# Approximate values from a learned model for real and hypothetical materials

Within ML-r2SCAN+rVV10, the Im-3m tungsten (100)/P43212 zinc diphosphide (001) interface (remark: this method failed a lab check) is found to have a work of separation of 3.32 J/m².

Within ML-r2SCAN meta-GGA, a neutral sulfur-site vacancy in trigonal La6Ge3S14 (No. 143) (S-rich) is found to have a formation energy of 1.80 eV.

Within ML-r2SCAN+rVV10, boron nitride (0001) (layered boron nitride structure) with a nickel monoaluminide (110) overlayer (remark: this method failed a lab check) is found to have a work of separation of 0.33 J/m².

Within ML-HSE06 hybrid DFT, an indium-for-cadmium substitution in orthorhombic Cd4OS3 (No. 31) (remark: further charges may be stable) is found to have a transition level above valence band (+1/0) of 1.78 eV.